At the ML-r2SCAN level, tetragonal TcCu$_{3}$Al$_{4}$ (P4/mmm, no. 123) shows a shear modulus G of 75 GPa.